Surrogate-model predictions

[ML-estimated r²SCAN+rVV10] Pm-3m Sr3SnO(100) on Pnma SrCaSi(001) (remark: this method failed a lab check: work of separation): work of separation = 1.04 J/m²
[ML-estimated r²SCAN+rVV10] tetragonal W2B(001)/α-NdB3O6(10-1) interface (remark: this method failed a lab check: work of separation): work of separation = 1.64 J/m²
[ML-estimated r²SCAN+rVV10] Pmc21 ScAlN2(100) [wurtzite (11-20)] on R-3m B6P(0001): work of separation = 3.87 J/m²
[ML-estimated r²SCAN+rVV10] Fm-3m YB12(111) on P63/mmc LiO(0001) (remark: this method failed a lab check: work of separation): work of separation = 1.11 J/m²